Estimates for ideal, clean interfaces

Q: What does estimated r2SCAN+rVV10 give for Im-3m Na(110) on R-3m Bi4Se3(0001)?
A: The ideal work of separation is 0.9 J/m2.

Q: What does estimated r2SCAN+rVV10 give for P4/mbm RbAlF4(001) with a Pm-3m Ni3Si(110) overlayer (remark: this method failed a lab check: work of separation)?
A: The ideal work of separation is 0.2 J/m2.

Task: estimate the estimated r2SCAN+rVV10 result for Fm-3m Co(110) on Fm-3m LaMg3(110).
Answer: ideal work of separation 3 J/m2

Q: What does estimated r2SCAN+rVV10 give for Pm-3m HfIr3(100) on R-3m MoB2(10-14)?
A: The ideal work of separation is 4.7 J/m2.

Q: What does estimated r2SCAN+rVV10 give for P63/mmc BaAgP(10-10) with a P-3m1 SrMg2Sb2(10-11) overlayer?
A: The ideal work of separation is 0.8 J/m2.

Q: What does estimated r2SCAN+rVV10 give for Fd-3m LaPt2(110) with a P63/mmc Be(0001) overlayer?
A: The ideal work of separation is 3.2 J/m2.

Q: What does estimated r2SCAN+rVV10 give for I222 Ag2BaSnS4(001) with a Fm-3m Mg2Sn(110) overlayer?
A: The ideal work of separation is 0.9 J/m2.

Q: What does estimated r2SCAN+rVV10 give for R-3m RbLuS2(0001) with a P-3m1 Mg3Sb2(10-11) overlayer?
A: The ideal work of separation is 0.2 J/m2.

Q: What does estimated r2SCAN+rVV10 give for Pm-3m NdCd(110) on I41/a BaMoO4(001) (remark: this method failed a lab check: work of separation)?
A: The ideal work of separation is 1.2 J/m2.

Q: What does estimated r2SCAN+rVV10 give for C2/m BaBiO3(010) with a P6222 NbGe2(10-10) overlayer (remark: this method failed a lab check: work of separation)?
A: The ideal work of separation is 2.8 J/m2.

Task: estimate the estimated r2SCAN+rVV10 result for Ia-3 Y2O3(110) with a R-3c NdAlO3(10-14) overlayer.
Answer: ideal work of separation 1.8 J/m2

Q: What does estimated r2SCAN+rVV10 give for F-43m BeTe(110) with a P21/m TaS3(10-2) overlayer (remark: this method failed a lab check: work of separation)?
A: The ideal work of separation is 0.2 J/m2.

Q: What does estimated r2SCAN+rVV10 give for F-43m GaSb(111)B with a P63/mmc Ti2AlN(0001) overlayer (remark: this method failed a lab check: work of separation)?
A: The ideal work of separation is 3.6 J/m2.

Q: What does estimated r2SCAN+rVV10 give for Al(111) on Sr-ended SrVO3(001) (cubic perovskite structure) (remark: this method has passed no lab check, and failed one on pairs that react)?
A: The ideal work of separation is 0.9 J/m2.

Q: What does estimated r2SCAN+rVV10 give for P63/mmc RhTe(10-10) on Pm-3m Ca3SnO(100) (remark: this method failed a lab check: work of separation)?
A: The ideal work of separation is 1.1 J/m2.

Q: What does estimated r2SCAN+rVV10 give for P63/mmc Mg(0001) on P3121 IrGe4(0001)?
A: The ideal work of separation is 2.1 J/m2.

Q: What does estimated r2SCAN+rVV10 give for Pm-3m Ti3AlN(100) on Pm-3m LaPd3(110)?
A: The ideal work of separation is 3.5 J/m2.

Q: What does estimated r2SCAN+rVV10 give for Im-3 IrAs3(100) with an I4/mmm Y2BiO2(001) overlayer (remark: this method failed a lab check: work of separation)?
A: The ideal work of separation is 2.6 J/m2.

Task: estimate the estimated r2SCAN+rVV10 result for a Sb(0001) coating on N-terminated Ta2N(11−21) (ε-Fe2N structure) (remark: this method has passed no lab check, and failed one on pairs that react).
Answer: ideal work of separation 0.6 J/m2

Q: What does estimated r2SCAN+rVV10 give for I-42d CuAlS2(110) with a R-3m La2GeI2(0001) overlayer?
A: The ideal work of separation is 0.2 J/m2.

Q: What does estimated r2SCAN+rVV10 give for I41/amd YSi2(103) on Ibam SiS2(110) (remark: this method failed a lab check: work of separation)?
A: The ideal work of separation is 0.3 J/m2.

Task: estimate the estimated r2SCAN+rVV10 result for P-3m1 Nd2O2S(0001) with a P4/mbm YB4(100) overlayer (remark: this method failed a lab check: work of separation).
Answer: ideal work of separation 1.8 J/m2

Task: estimate the estimated r2SCAN+rVV10 result for P4/nmm Ta2Se(001) with a P63/mmc V2AlC(0001) overlayer.
Answer: ideal work of separation 2.2 J/m2

Task: estimate the estimated r2SCAN+rVV10 result for I41/amd Mo2N(100) with a Pm-3m NbRh3(110) overlayer.
Answer: ideal work of separation 4 J/m2

Task: estimate the estimated r2SCAN+rVV10 result for F-43m AlP(111)A with a P63mc MgTe(10-10) overlayer.
Answer: ideal work of separation 0.6 J/m2

Q: What does estimated r2SCAN+rVV10 give for Fd-3m ZnAl2O4(100) with a Pm-3m PrCd(110) overlayer (remark: this method failed a lab check: work of separation)?
A: The ideal work of separation is 2.7 J/m2.

Q: What does estimated r2SCAN+rVV10 give for F-43m BAs(110) with a Pm-3m Ca3BiN(100) overlayer?
A: The ideal work of separation is 1.6 J/m2.

Task: estimate the estimated r2SCAN+rVV10 result for R-3m RbNdO2(0001) with an Im-3m Ta(110) overlayer (remark: this method failed a lab check: work of separation).
Answer: ideal work of separation 0.4 J/m2

Q: What does estimated r2SCAN+rVV10 give for P63/mmc Ti2GaN(0001) on P42/mnm MoO2(100)?
A: The ideal work of separation is 4.7 J/m2.

Task: estimate the estimated r2SCAN+rVV10 result for a V(110) coating on Pd2Si(10−11) (Fe2P structure) (remark: this method has passed no lab check, and failed one on pairs that react).
Answer: ideal work of separation 3.9 J/m2

Q: What does estimated r2SCAN+rVV10 give for Pm-3m LaZn(111) on Pmmn Cu3Sn(100)?
A: The ideal work of separation is 2.1 J/m2.

Task: estimate the estimated r2SCAN+rVV10 result for Cmce P(010) with a P63/mmc MoS2(0001) overlayer.
Answer: ideal work of separation 0.3 J/m2